Estimates, from a fitted model

Each compound, then its ML-estimated a-axis lattice constant [angstroms]
Co0.25Ir0.75 [Fm-3m, no. 225], 3.97
Ca3PtH7 [P63/mmc, no. 194], 6.00
CeCu2Ga2 [P4/nmm], 4.23
VCr3Co3Ag3 [Fm-3m, no. 225], 5.72
Ta1.37Mn1.63 [P63/mmc], 4.78
Zr1.6Nb0.4Al0.18Sn0.82C [P63/mmc, no. 194], 3.36
NaTa0.96Nb0.04O3 [Pm-3m], 3.99
Er0.8Pr0.2 [P63/mmc, no. 194], 4.14
Cr19Co19Cu19Ni34Ag9 [Fm-3m, no. 225], 3.96
CsMgSb [P4/nmm], 4.90
Ba6Mg23 [Fm-3m, no. 225], 9.0
CsScO2 [R-3m, no. 166], 3.41
Gd0.1Pr0.9HfFe11 [I4/mmm, no. 139], 9.3
Ce3GaCoO7 [P63], 7.6
Mg3Pr2H12O12 [Ia-3d, no. 230], 8.5
Nd4Pd7B6 [Im-3m], 6.12